# Learned estimates of DFT results (not first-principles results)

| formula | space group | theory | result |
|---|---|---|---|
| monoclinic Sr2TiMoO6 | P21/c, #14 | ML-r²SCAN+U | hole mass 3.6 m_e |
| cubic Cu3NbS4 | P-43m, #215 | ML-r2SCAN meta-GGA | hole mass 1.03 m_e |
| orthorhombic Sn2Be2Te6 | Imm2, #44 | ML-r²SCAN+rVV10 | hole mass 0.41 m_e |
| double perovskite Sr2ErTaO6 | - | ML-r2SCAN meta-GGA | hole mass 5.0 m_e |
| monoclinic PrLiS2 | P21/c, #14 | ML-r2SCAN meta-GGA | hole mass 0.70 m_e |
| triclinic SbTePbSe | P1, #1 | ML-r²SCAN, averaged at 300 K, over all directions | mean hole mass 0.265 mₑ |
| triclinic LiYMn4Zn2O12 | P-1, #2 | ML-r2SCAN meta-GGA | hole mass 4.0 m_e |
| cubic ZrMo2O8 | P213, #198 | ML-r2SCAN meta-GGA | hole mass 8.5 m_e |
| triclinic C8H8Cl2N4 | P-1, #2 | ML-r²SCAN+rVV10 | hole mass 5.0 m_e |
| monoclinic BaSr3S4 | Pm, #6 | ML-r²SCAN+rVV10 | hole mass 1.01 m_e |
| triclinic PbTe2Cl12 | P-1, #2 | ML-r²SCAN+rVV10 | hole mass 4.0 m_e |
| monoclinic Sr2YNpO6 | P21/c, #14 | ML-r2SCAN meta-GGA | hole mass 11.8 m_e |
| orthorhombic Sr3TaSb3O | Pnma, #62 | ML-r²SCAN+rVV10 | hole mass 0.61 m_e |
| orthorhombic Rb2MgCrF7 | Imma, #74 | ML-r²SCAN+U | hole mass 23.6 m_e |
| monoclinic TaNbGe2O8 | P21/m, #11 | ML-r2SCAN meta-GGA | hole mass 2.55 m_e |
| NH4TcO4 | I41/a | ML-r2SCAN meta-GGA | hole mass 10.7 m_e |
| Cs3NaPu2Se6 | C2/m | ML-r²SCAN+rVV10 | hole mass 3.11 m_e |
| orthorhombic LiUTaO6 | Imma, #74 | ML-r2SCAN meta-GGA | hole mass 2.49 m_e |
| rhombohedral Mg5Te4Se | R3m, #160 | ML-r²SCAN+rVV10 | hole mass 1.03 m_e |
| monoclinic Ca2HoTaO6 | P21/c, #14 | ML-r2SCAN meta-GGA | hole mass 4.4 m_e |
| GeTeO5 | C2/c | ML-r2SCAN meta-GGA | hole mass 4.3 m_e |
| monoclinic Na3As2(PO4)3 | P21/c, #14 | ML-r²SCAN+U | hole mass 8.4 m_e |
| monoclinic Fr5SnSb3 | P21/c, #14 | ML-r²SCAN+rVV10 | hole mass 2.01 m_e |
| OsGeO4 | Pbca | ML-r²SCAN+U | hole mass 2.32 m_e |
| Na3Y2UTe6 | C2/m | ML-r²SCAN+rVV10 | hole mass 8.5 m_e |
| trigonal RbK2Bi2Br9 | P3m1, #156 | ML-r²SCAN+rVV10 | hole mass 1.31 m_e |
| cubic CaCu3Sn4O12 | I4132, #214 | ML-r2SCAN meta-GGA | hole mass 8.8 m_e |
| Cs2Ge3P3 | C2/m | ML-r²SCAN+rVV10 | hole mass 1.82 m_e |
| RbCeNbO5 | C2/c | ML-r2SCAN meta-GGA | hole mass 3.16 m_e |
| trigonal Si2B6As | P-3m1, #164 | ML-r²SCAN+rVV10 | hole mass 0.55 m_e |
| C4H4N4O | P21/c | ML-r²SCAN+rVV10 | hole mass 6.8 m_e |
| tetragonal Zn2Ag4Sn3SeS8 | I-42m, #121 | ML-r2SCAN meta-GGA | hole mass 0.79 m_e |